Fd-3m Si(110) on R-3m KTbS2(0001) / ML-r2SCAN+rVV10 with HSE06 band edges (remark: 4f levels left out) / valence band offset (Si relative to KTbS<sub>2</sub>): -0.12 eV
ZnCN<sub>2</sub>(110) [I-42d]/BaPbO<sub>3</sub>(121) [Imma] interface, fit 2 / ML-r2SCAN+rVV10 with HSE06 band edges / valence band offset (ZnCN<sub>2</sub> relative to BaPbO<sub>3</sub>): 0.25 eV
NdSe<sub>2</sub>(100) [P2<sub>1</sub>/c]/Na<sub>2</sub>O(111) [Fm-3m] interface / ML-r2SCAN+rVV10 with HSE06 band edges (remark: 4f levels left out) / valence band offset (NdSe<sub>2</sub> relative to Na<sub>2</sub>O): 0.04 eV
B(11-20) [R-3m]/BP(111)B [F-43m] interface / ML-r2SCAN+rVV10 with HSE06 band edges / valence band offset (B relative to BP): 0.59 eV
NaCl(100) [Fm-3m]/SiO<sub>2</sub>(10-10) [P3<sub>2</sub>21] interface / ML-r2SCAN+rVV10 with HSE06 band edges / valence band offset (NaCl relative to SiO<sub>2</sub>): 0.92 eV
ZrO<sub>2</sub>(111) [Fm-3m]/ScAlN<sub>2</sub>(010) [Pmc2<sub>1</sub>] [wurtzite (10-10)] interface / ML-r2SCAN+rVV10 with HSE06 band edges / valence band offset (ZrO<sub>2</sub> relative to ScAlN<sub>2</sub>): -1.83 eV
PbBrF(001) [P4/nmm]/BaTe(100) [Fm-3m] interface / ML-r2SCAN+rVV10 with HSE06 band edges / valence band offset (PbBrF relative to BaTe): -2.47 eV
C2/c LiTa3O8(110) on Fd-3m La2Hf2O7(110) / ML-r2SCAN+rVV10 with HSE06 band edges / valence band offset (LiTa<sub>3</sub>O<sub>8</sub> relative to La<sub>2</sub>Hf<sub>2</sub>O<sub>7</sub>): -0.99 eV
SrGa<sub>2</sub>Te<sub>4</sub>(010) [Cccm]/Ca<sub>3</sub>SiO(001) [Pnma] interface / ML-r2SCAN+rVV10 with HSE06 band edges / valence band offset (SrGa<sub>2</sub>Te<sub>4</sub> relative to Ca<sub>3</sub>SiO): -1.51 eV
SnTe(100) [Fm-3m]/BaNb<sub>2</sub>O<sub>6</sub>(010) [C222<sub>1</sub>] interface / ML-r2SCAN+rVV10 with HSE06 band edges / valence band offset (SnTe relative to BaNb<sub>2</sub>O<sub>6</sub>): 4.12 eV
Sr<sub>2</sub>TiO<sub>4</sub>(001) [I4/mmm]/CuGaS<sub>2</sub>(101) [I-42d] interface / ML-r2SCAN+rVV10 with HSE06 band edges / valence band offset (Sr<sub>2</sub>TiO<sub>4</sub> relative to CuGaS<sub>2</sub>): -0.89 eV
BaF<sub>2</sub>(111) [Fm-3m]/BaSe(100) [Fm-3m] interface / ML-r2SCAN+rVV10 with HSE06 band edges / valence band offset (BaF<sub>2</sub> relative to BaSe): -4.52 eV
CdCN<sub>2</sub>(11-20) [R-3m]/SbI<sub>3</sub>(0001) [R-3] interface / ML-r2SCAN+rVV10 with HSE06 band edges / valence band offset (CdCN<sub>2</sub> relative to SbI<sub>3</sub>): 1.09 eV
P63/mmc TlInS2(0001) on Fdd2 Au2O3(100) / ML-r2SCAN+rVV10 with HSE06 band edges / valence band offset (TlInS<sub>2</sub> relative to Au<sub>2</sub>O<sub>3</sub>): 1.03 eV
Fm-3m LiH(100) on P63mc ZnO(0001)A / ML-r2SCAN+rVV10 with HSE06 band edges / valence band offset (LiH relative to ZnO): 0.71 eV
Fdd2 Sr3As4(010) on P63mc CuI(10-10) / ML-r2SCAN+rVV10 with HSE06 band edges / valence band offset (Sr<sub>3</sub>As<sub>4</sub> relative to CuI): 0.63 eV